formula, method, interface dipole [eV]
"titanium nitride (100) [Fm-3m] on germanium (110) [Fd-3m], fit 3", ML-r2SCAN+rVV10, -2.17
scandium(III) sulfide (001) [Fddd] on zirconium trisulfide (001) [P21/m], ML-r2SCAN+rVV10, 0.44
"Nb3Te (111) [Pm-3n] on aluminum nitride (0001)A [P63mc], fit 2", ML-r2SCAN+rVV10, -0.18
magnesium oxide (100) [Fm-3m] on potassium uranate (001) [I4/mmm], ML-r2SCAN+rVV10, 1.49
copper (111) [Fm-3m] on Nb2Se9 (001) [P-1], ML-r2SCAN+rVV10, -0.12
Ia-3 Gd2O3(110) on P-31m CaSb2O6(10-11), ML-r2SCAN+rVV10, -1.96
Ba3In2O6 (001) [I4/mmm] on barium titanate (100) [P4mm], ML-r2SCAN+rVV10, -2.33
Fm-3m Fe3Si(111) on P-1 Mg2V2O7(010), ML-r2SCAN+rVV10, -0.90